Calculated results with some random noise added

Lithium interstitial migration in GeO₂ (germanium oxide) in No. 152 (α-quartz, +1 charge state) was studied in approximate r²SCAN, where its energy barrier for migration along [0 0 1] equals 0.42 eV.
Within approximate r²SCAN, Sb migration by the vacancy mechanism in C in Fd-3m (diamond-cubic, on C's site, paired with a vacancy of C, charge -1) (remark: r2SCAN's barrier changed by -0.91 eV from the smaller supercell to the larger, so it may not be converged in the cell's size) is found to have a 3D migration barrier of 9.77 eV.
Substitutional tellurium adjacent to substitutional arsenic in diamond cubic elemental silicon in No. 227 was studied in approximate HSE06, where its pairing energy (energy cost of separating the pair) for neutral pair from neutral constituents equals 0.77 eV.
Silicon interstitial migration in GaN (gallium mononitride) in No. 186 (wurtzite, +4 charge state) was studied in approximate r²SCAN (remark: In r2SCAN another form that isn't compact lies up to 0.1 eV below the one that the barrier counts from), where its migration barrier in the (0 0 1) plane equals 2.21 eV.
Lanthanum replacing hafnium adjacent to fluorine replacing oxygen in HfZrO₄ (hafnium zirconate) in No. 7 (an ordered alloy) was studied in approximate HSE06, where its pairing energy (energy cost of separating the pair) for neutral pair from neutral constituents equals 4.4 eV.
Al migration by the interstitial mechanism in Ga2O3 in C2/m (β-phase, charge +3) was studied in approximate r²SCAN, where its energy barrier for migration along [0 0 1] equals 0.74 eV.
A vacancy of O next to a vacancy of O in wurtzite BeO in P63mc was studied in approximate HSE06, where its pairing energy (energy cost of separating the pair) for (V(O)–V(O))²⁻ formed from V(O)²⁻ + V(O)⁰ equals 1.1 eV.
Within approximate HSE06, tantalum replacing hafnium adjacent to calcium replacing hafnium in monoclinic hafnium dioxide (remark: the host may rearrange around Ca_Hf–Ta_Hf(+1); the host may rearrange around Ca_Hf(0)) is found to have a pairing energy (energy cost of separating the pair) for (Ca(Hf)–Ta(Hf))¹⁺ formed from Ca(Hf)⁰ + Ta(Hf)¹⁺ of 0.26 eV.
Within approximate r²SCAN, carbon interstitial migration in Co (cobalt metal) in No. 194 (hcp) is found to have a migration barrier in the (0 0 1) plane of 1.56 eV.
Within approximate HSE06, tin replacing gallium adjacent to oxygen replacing arsenic in cubic gallium monoarsenide (remark: the host may rearrange around O_As(-1)) is found to have a pairing energy (energy cost of separating the pair) for (O(As)–Sn(Ga))⁰ formed from O(As)¹⁻ + Sn(Ga)¹⁺ of 1.44 eV.
Within approximate HSE06, interstitial zinc adjacent to magnesium replacing zinc in wurtzite zinc monoxide (remark: Mg_Zn–Zn_i(+2) has rearranged away from the named sites) is found to have a pairing energy (energy cost of separating the pair) for (Mg(Zn)–Znᵢ)²⁺ formed from Mg(Zn)⁰ + Znᵢ²⁺ of 0.27 eV.
Lanthanum interstitial migration in Al₂O₃ (aluminium oxide) in No. 167 (corundum, +3 charge state) was studied in approximate r²SCAN (remark: r2SCAN's barrier changed by -0.49 eV from the smaller supercell to the larger, so it may not be converged in the cell's size; In r2SCAN a form with the displaced host atom further from the guest, or the host further rearranged, lies up to 0.6 eV below the lowest compact form), where its 3D migration barrier equals 3.95 eV.
Within approximate HSE06, Al on Si's site next to Si on Hf's site in HfSiO4 in I41/amd (remark: Al_Si–Si_Hf(+1) can rearrange into a lower defect; Al_Si–Si_Hf can rearrange into a lower defect; the host may rearrange around Al_Si–Si_Hf(+1)) is found to have a pairing energy (energy cost of separating the pair) for (Al(Si)–Si(Hf))¹⁺ formed from Al(Si)⁰ + Si(Hf)¹⁺ of 0.94 eV.
Within approximate r²SCAN, gold interstitial migration in Y₃Al₅O₁₂ (yttrium aluminium garnet) in No. 230 (garnet, +1 charge state) is found to have a 3D migration barrier of 0.81 eV.
A vacancy of Si next to a vacancy of Si in 3C-SiC in F-43m was studied in approximate HSE06 (remark: v_Si–v_Si(0) can rearrange into a lower defect; v_Si–v_Si(-2) can rearrange into a lower defect), where its (2-/0) defect level above the top of the valence band equals 1.72 eV.
Within approximate HSE06, niobium replacing titanium adjacent to aluminum replacing titanium in anatase titanium(IV) oxide (remark: the host may rearrange around Al_Ti–Nb_Ti(+2); the host may rearrange around Al_Ti(+1)) is found to have a pairing energy (energy cost of separating the pair) for Fermi level at the host's own trapped hole's level of -0.12 eV.